Within ML-r2SCAN with hybrid band edges, the Ti$_{0.8}$Al$_{0.2}$O$_{1.9}$/MoS$_2$ monolayer interface (remark: a learned potential made the glass; this method failed a lab check) is found to have an electron barrier of 0.61 eV. the Si$_{0.6}$Sr$_{0.4}$O$_{0.97}$N$_{0.42}$/GaN interface was studied in ML-r2SCAN with hybrid band edges (remark: a learned potential made the glass; this method failed a lab check), where its electron barrier equals 2.35 eV. the Sm$_{0.7}$Ta$_{0.3}$O$_{1.8}$/Ga$_2$AsSb interface was studied in ML-r2SCAN with hybrid band edges (remark: a learned potential made the glass; this method failed a lab check; 4f levels left out), where its electron barrier equals 2.32 eV. Within ML-r2SCAN with hybrid band edges, amorphous Nb0.5Sc0.5O1.22N0.52 on Ge (remark: a learned potential made the glass; this method failed a lab check) is found to have an electron barrier of 1.08 eV. the Al$_{0.9}$Sc$_{0.1}$O$_{0.91}$N$_{0.39}$/4H-SiC interface was studied in ML-r2SCAN with hybrid band edges (remark: a learned potential made the glass; this method failed a lab check), where its electron barrier equals 0.70 eV. the SiO$_{0.44}$N$_{1.04}$/4H-SiC interface was studied in ML-r2SCAN with hybrid band edges (remark: a learned potential made the glass; this method failed a lab check), where its electron barrier equals 1.95 eV. Within ML-r2SCAN with hybrid band edges, the Si$_2$Tb$_2$O$_7$/4H-SiC interface (remark: a learned potential made the glass; this method failed a lab check; 4f levels left out) is found to have an electron barrier of 1.59 eV. Within ML-r2SCAN with hybrid band edges, the V$_2$Ti$_2$O$_9$/MoTe$_2$ monolayer interface (remark: a learned potential made the glass; this method failed a lab check) is found to have an electron barrier of -0.36 eV. the TaLuO$_4$/GaN interface was studied in ML-r2SCAN with hybrid band edges (remark: a learned potential made the glass; this method failed a lab check), where its electron barrier equals 1.62 eV. amorphous ScTaO4 on GaN was studied in ML-r2SCAN with hybrid band edges (remark: a learned potential made the glass; this method failed a lab check), where its electron barrier equals 1.59 eV. the Si$_{0.8}$Ga$_{0.2}$O$_{1.63}$N$_{0.18}$/GaN interface was studied in ML-r2SCAN with hybrid band edges (remark: a learned potential made the glass; this method failed a lab check), where its electron barrier equals 3.01 eV. the N$_{0.7}$Y$_{0.3}$O$_{1.5}$/4H-SiC interface was studied in ML-r2SCAN with hybrid band edges (remark: a learned potential made the glass; this method failed a lab check), where its electron barrier equals 0.81 eV.